compound & symmetry & system & functional & remark & result \\
\hline
TmSc3O6 & R3 & - & ML-DFT (r2SCAN) & - & hole eff. mass 3.3 m_0 \\
RaBON & #161 & - & ML-hybrid DFT (HSE06) & - & clamped-ion dielectric permittivity ε(∞) 3.49 \\
Zn$_{16}$TiGe$_{7}$O$_{32}$ & #82 & - & ML-r2SCANh & - & estimated bandgap 3.62 eV \\
La$_{2}$CoNi$_{7}$Ge$_{2}$B & #11 & - & ML-r2SCAN, quasi-harmonic to first order & - & mean linear thermal expansion coefficient at 300 K from r2SCAN 11.8 10⁻⁶/K \\
RbAgO & #129 & (101) surface, from the bulk band edges & ML-DFT (r2SCAN) & - & ionization energy 2.66 eV \\
amorphous SiO$_{2}$/HfO$_{2}$ gate stack with 10.9×10¹⁴ cations/cm² in its CeO_x dipole layer & - & - & ML-DFT (r2SCAN) & a learned potential made the glass; this method failed a lab check; the HfO2 is largely crystalline & V$_{th}$ shift -0.486 V \\
CsPdCr$_{2}$O$_{8}$ & #147 & - & ML-DFT (r2SCAN) & - & bulk modulus K 22.1 GPa \\
carbon (C) & #194 & dilute-limit Co incorporation & ML-r2SCAN+rVV10 & - & enthalpy of solution from the pure element 5.32 eV \\
Zr$_{4}$MoC$_{4}$N & #111 & - & ML-DFT (r2SCAN) & - & bulk modulus K 256 GPa \\
SrAsSiS$_{4}$ & #126 & - & ML-DFT (r2SCAN) & - & E$_{form}$ -1.06 eV per atom \\
β-Ga$_{2}$O$_{3}$(100) with a Ti$_{3}$Rh$_{5}$ overlayer & - & - & ML-DFT (r2SCAN) & - & interfacial energy σ -0.42 J/m2 \\
KGa$_{2}$AsO$_{6}$ & #8 & - & ML-r2SCAN+rVV10 & - & E$_{form}$ -1.89 eV per atom \\